# Properties predicted by machine learning (not first-principles results)

ML-HSE06 gives mercury barium sulfide (HgBa4S5) (I-4m2, tetragonal) an estimated band gap of 2.32 eV.